Cr2In4CoPt2Au12 (Fmmm, orthorhombic) by ML-DFT (r2SCAN) => bulk modulus −V(∂P/∂V) 130 GPa